TmNiGaC [P4/nmm]
functional: ML-DFT-r2SCAN
33 component of the elastic stiffness tensor in Voigt notation: 222 GPa

CuSbW2O8 [C2/c]
functional: ML-DFT-r2SCAN
phonon cutoff frequency: 918 1/cm

Ba5Te3Se2F30 [P1]
functional: ML-DFT-HSE06
RI: 1.527

DyGePH2O5 [P31c]
functional: ML-r²SCAN shifted to the HSE06 gap
static electronic birefringence: 0.0215